crystal & space group & case & method & remark & result \\
\hline
In$_{2}$BiLaTe$_{4}$ & P2/m & (10$\bar{2}$) surface & ML-r²SCAN & - & adsorption energy of OH by r2SCAN -0.09 eV \\
cubic VN(100)/hexagonal Si$_{3}$N$_{4}$(10$\bar{1}$0) interface & - & - & ML-r2SCAN+rVV10 with HSE06 band edges & this method failed a lab check & electron barrier 3.78 eV \\
Zn$_{2}$Ir$_{5}$SiB$_{2}$ & P4/mbm & - & ML-r²SCAN & - & plasma frequency 3.85 eV \\
Mn$_{3}$Si$_{2}$Sn$_{3}$B$_{4}$O$_{18}$ & C2/c & - & ML-HSE06 & - & electronic permittivity 3.44 \\
Sr7PbRh8Te8O48 & P1 & neutral O vacancy, O-rich & ML-r²SCAN & - & defect formation energy 1.24 eV \\
In$_{3}$S$_{4}$ & R$\bar{3}$m & - & ML-r²SCAN & - & energy of formation -0.68 eV/atom \\
Sc$_{2}$GeSe$_{4}$ & Fd$\bar{3}$m & $\mathrm{H_{i}}$ center, in the growth that favours it most & ML-r2SCAN+rVV10 with HSE06 band edges & further charges may be stable & formation energy with Fermi level in mid gap 1.24 eV \\
In$_{2}$CTe & I$\bar{4}$2d & (101) surface & ML-RPBE & - & adsorption energy of H by RPBE -0.67 eV \\